## Co contact on Cd2SeTe(110)
ML-r2SCAN results
interfacial energy per unit area (γ_int): 1.94 J m⁻²

## ScPd2Ga on β-Ga2O3(100)
ML-r2SCAN results
interfacial energy per unit area (γ_int): -1.73 J m⁻²

## Sc5Si3 contact on Ga2AsP(001)
ML-r2SCAN results
interfacial energy per unit area (γ_int): -0.55 J m⁻²

## CaSi contact on AlSb(001)
ML-r2SCAN results
interfacial energy per unit area (γ_int): -0.16 J m⁻²

## ErH2 on β-Ga2O3(100)
ML-r2SCAN results
interfacial energy per unit area (γ_int): -4.10 J m⁻²

## YNi5 contact on 4H-SiC(000-1)
ML-r2SCAN results
interfacial energy per unit area (γ_int): 0.86 J m⁻²

## PdPb2 on GaAs(001)
ML-r2SCAN results
interfacial energy per unit area (γ_int): 0.68 J m⁻²

## PtPb4 contact on InP(001)
ML-r2SCAN results
interfacial energy per unit area (γ_int): 0.63 J m⁻²